# Predictions of a model fitted to DFT for materials that may not exist (not calculations)

1. BrHMg (C2/m): ML-r²SCAN+rVV10 phonon free energy Fph(600 K) -53 meV atom⁻¹
2. Fe3PdY2 (R-3m): ML-DFT (r2SCAN) Im ε_inter at ħω = 5 eV 6.90
3. MgHf3N4 (Pm-3m): ML-r²SCAN+rVV10 average imaginary part of the interband relative permittivity (800–2500 nm) 1.8
4. NbRh3Sm4 (P-43m): ML-DFT (r2SCAN) rms Fermi velocity ⟨v_F²⟩^(1/2) 3.51 ×10⁵ m/s
5. AlZn12 (I4/mmm): ML-DFT (r2SCAN) Debye temperature θD 253 K
6. CoCuPd6 (P4/mmm): ML-DFT (r2SCAN) ħω_p (max) 5.89 eV
7. Sr2Rh4GaSi3 (P-4m2): ML-DFT (r2SCAN) single-crystal elastic constant C33 171 GPa
8. NbS4Y (C2/c): ML-DFT (r2SCAN) bulk modulus (K) 34 GPa